Estimated by a model fitted to DFT

Compound, Symmetry, System, Functional, Result
monoclinic HfO2, -, N on O's site next to Sn on Hf's site, estimated HSE06, pair binding energy at total charge -3 -0.6 eV
3C-SiC, -, complex of B in place of one Si atom and substitutional Ga on the C sublattice, ML-HSE06, "complex binding energy, B_Si(0) + Ga_C(+2) → B_Si–Ga_C(+2) 2.45 eV"
"Hf0.5Zr0.5O2 in hafnia's polar orthorhombic form, with Hf and Zr in alternate (001) planes", -, nearest-neighbour configuration of the Ge_Zr substitutional defect and Ta on the Hf sublattice, surrogate HSE06, "energy lowering upon pairing, Ge_Zr(-2) + Ta_Hf(0) → Ge_Zr–Ta_Hf(-2) 0.21 eV"
diamond cubic Si, Fd-3m, B occupying one Si site paired with one As atom in place of a host Si atom at nearest-neighbour distance, estimated HSE06, binding energy (positive if they attract) (between neutral defects) 1.51 eV
hafnon (HfSiO4), -, As in place of one Si atom next to a Sc atom occupying a Si site, ML-predicted HSE06, pair binding energy for a Fermi level at the valence band's top -0.14 eV
rhombohedral LaAlO3, -, nearest-neighbor pair of a Ta_La substitution and Li at a La site, ML-predicted HSE06, association energy for Li_La(-2) + Ta_La(+1) → Li_La–Ta_La(-1) 0.51 eV
orthorhombic Si2N2O, -, complex of F occupying one O site and In at a site normally held by Si at nearest-neighbour separation, estimated HSE06, charge-neutral pair binding energy 5.37 eV
2H-MoS2, -, Mg_Mo-O_S pair, estimated HSE06, reaction energy gain for Mg_Mo(0) + O_S(0) → Mg_Mo–O_S(0) 0.86 eV
θ-Al2O3, -, La_Al-Mn_i complex, ML-estimated HSE06, binding energy of the neutral pair 0.26 eV
wurtzite GaN, P63mc, first-neighbour pair formed by the Ge-on-Ga substitution and a single Cu interstitial, ML-HSE06, pair binding energy for a Fermi level at the conduction band's bottom 0.78 eV
c-BN, -, V_N defect with one Se atom in place of a host N atom as its nearest neighbour, ML-estimated HSE06, reaction energy gain for Se_N(+1) + v_N(+1) → Se_N–v_N(+2) -0.27 eV
bixbyite In2O3, -, As on O's site next to interstitial Ni, ML-HSE06, Fermi-level-dependent binding energy at the host's own trapped hole's level -2.46 eV
monoclinic ZrO2, P21/c, La_Zr-Be_i complex, estimated HSE06, binding energy at E_F = the conduction band's bottom 0.1 eV
C, Fd-3m, Mg on C's site next to Zn on C's site, surrogate HSE06, binding energy for all-neutral constituents 6.73 eV
β-Ga2O3, C2/m, In_Ga-Li_Ga complex, surrogate HSE06, stabilization energy of the pair in In_Ga(0) + Li_Ga(0) → In_Ga–Li_Ga(0) 0.08 eV
zinc-blende SiGe, F-43m, "Co on Ge's site next to O on Si's site, an ordered alloy", ML-estimated HSE06, neutral complex dissociation energy 1.16 eV
wurtzite ZnO, -, Ta occupying one Zn site next to K substituting for Zn, ML-predicted HSE06, binding energy of the pair in charge state +2 1.42 eV
quartz (SiO2), P3221, Fe_i defect as a nearest neighbour of one C atom in place of a host O atom, ML-HSE06, equilibrium binding energy at the conduction band's bottom 0.86 eV
beta-Si3N4, -, carbon replacing a silicon atom next to phosphorus at a nitrogen site, surrogate HSE06, equilibrium binding energy at mid-gap 2.04 eV
wurtzite AlN, P63mc, single Cl atom replacing N and substitutional Y on the Al site on neighbouring sites, ML-predicted HSE06, binding energy for E_F pinned at the conduction band's bottom 0.4 eV
rock-salt MgO, -, 1NN complex of a single In atom replacing Mg with a vacancy on the O sublattice, ML-HSE06, binding energy (positive if they attract) (In_Mg(+1) + v_O(+2) → In_Mg–v_O(+3)) -1.09 eV
rutile SnO2, P42/mnm, complex of carbon on the oxygen site and a nitrogen atom occupying an oxygen site, ML-HSE06, binding energy (positive if they attract) (C_O(+3) + N_O(0) → C_O–N_O(+3)) 3.64 eV
cubic Y2O3, Ia-3, Zn_Y-N_i complex, surrogate HSE06, energy gain upon Zn_Y(+1) + N_i(+3) → Zn_Y–N_i(+4) 1.2 eV
zinc-blende AlAs, F-43m, vacant As site with a vacancy left by a missing As atom as its nearest neighbour, surrogate HSE06, neutral complex dissociation energy 1.3 eV